Crystal  Space group  Theory  Imaginary dielectric function ε_2 (interband only) at 3 eV
Ag3Au9Sr  No. 12  ML-DFT-r2SCAN  6.6